Neural-network predictions for possibly hypothetical materials (not first-principles results).

crystal & method & remark & average CN \\
\hline
amorphous Ca76Pb12Mg6Pd6 & ML-r²SCAN & a learned potential made the glass & 11.5 \\
a-Cu$_{50}$La$_{38}$Pt$_{12}$ & ML-r²SCAN & a learned potential made the glass & 11.0 \\
melt-quenched amorphous Ti$_{54}$Te$_{41}$As$_{5}$ & ML-r2SCAN+rVV10 & a learned potential made the glass & 7.6 \\
amorphous Ge51Te20Se29 & ML-r2SCAN+rVV10 & a learned potential made the glass & 3.0 \\